Estimates, from a fitted model

# ML-estimated indentation hardness [GPa]; ML-estimated formation enthalpy [eV per atom]; ML-estimated thermal conductivity [W/(cm K)]; ML-estimated atomic volume [Å³]; ML-estimated Debye temperature θ_D [kelvin]
Cu₃Li₂Se₆Te, 1.81, -0.46, 0.0095, 21.5, 217
YCo3B, 9.3, -0.37, 0.143, 12.42, 444
Bi₂CdSe₄, 1.05, -0.41, 0.0078, 27.9, 171
Te4Pt5, 3.95, -0.31, 0.180, 21.0, 219
C₆CeCo₂, 12.0, -0.05, 0.102, 11.35, 482
Mg₂Ge₀.₉₅Si₀.₀₅, 5.1, -0.36, 0.0484, 21.7, 486
MnCo2Pb, 4.23, 0.02, 0.281, 14.14, 285
Ca₃In₁₃Rh₄, 3.40, -0.50, 0.280, 21.8, 240
AsHfTa, 6.7, -0.80, 0.111, 17.78, 302
BNbRh, 14.9, -0.65, 0.150, 12.16, 440
Ti10Nb3Ga5N7, 4.66, -1.23, 0.125, 12.74, 548
NaPrSe₃Sr, 1.68, -2.01, 0.0160, 27.9, 229
Sr₀.₉₆Ce₀.₀₄Si₂, 4.49, -0.43, 0.075, 23.5, 368
Cr7Si3, 15.2, -0.29, 0.114, 11.94, 685
Sm3ClO4, 4.70, -3.67, 0.0327, 17.15, 327
Yb₀.₉Ce₀.₁RhSi₃, 7.5, -0.75, 0.115, 16.63, 344